# Surrogate-model predictions (not simulated directly)

ML-r²SCAN predicts that a-CoNiB (atomic ratio Co:Ni:B = 50:41:9) (remark: a learned potential made the glass; the modulus is about 15% above a fully relaxed glass's) has an E-modulus of 142 GPa.

ML-HSE06, on the structure from r2SCAN gives EuVO4 (space group I41/a) an optical permittivity ε$_{opt}$ of 4.57.

ML-r2SCAN+rVV10 predicts that Fm-3m SrF2(111) on Pnma BeAl2O4(010) (remark: this method failed a lab check) has a work of separation (WoS) of 1.16 J m-2.

ML-r2SCAN+rVV10 gives the Ca$_2$N/1L-MoSSe (S side down) contact an unrelaxed interfacial cleavage energy of 1.81 J m-2.